C6H6N4S2(10-2) in P21/c, No. 14 by ML-r2SCAN+rVV10 => ionization energy 5.7 eV
AgCu2AsS4(010) in Pmn21, No. 31 by ML-r2SCAN+rVV10 => ionization energy 5.3 eV